{"formula": "ML PbI2 on a W(100) electrode", "xc": "ML-r²SCAN+rVV10", "Wad (unrelaxed) [J m-2]": 2.56}
{"formula": "ML arsenene on an Ir(110) electrode", "xc": "ML-r²SCAN+rVV10", "Wad (unrelaxed) [J m-2]": 3.41}